Estimates, from a fitted model

Each compound, then its ML-estimated formation enthalpy [eV/atom]
La6CeZr6IO22 -3.78
TlHO2 -0.85
orthorhombic C3N (Cmmm, #65) 0.19
InO2 -1.53
tetragonal DyTeCl (P4/nmm, #129) -2.01
Tb2Se2O -2.78
EuClF (europium fluorochloride) -3.52
SrCu(CO3)2 -1.90
Cs3Eu4Re3O18 -2.54
FeRh2Se2O9F3 -1.23
ScGa1.8Al0.2 -0.62
Cs4Co3Cl10 -1.69
MnBi2 -0.06
Ni2VIn -0.15
Ca6Mn3Bi4S5O22 -2.12
rhombohedral Al4Ge3 (R-3m, #166) -0.08
tetragonal ordered Cs0.5Li0.5H (P4/nmm, #129) -0.36
Be3Br2 -0.70
H4AuO2F3 -1.13
cubic Cl16Te7 (I-43m, #217) -0.54
K2Se0.5S4.5 -0.73
Cs4LiErSn2Cl12 -1.99
Sr5Os2 0.08
YCo4.62Fe0.38 -0.17